Machine-learning estimates, not calculations

| Compound | Space group | System | Method | Stabilization energy of the pair in Mn_Hf(-1) + F_i(-1) → Mn_Hf–F_i(-2) [eV] |
|---|---|---|---|---|
| monoclinic HfO2 | P21/c | extra F atom between lattice sites paired with Mn on the Hf sublattice at nearest-neighbour distance | ML-HSE06 | 0.24 |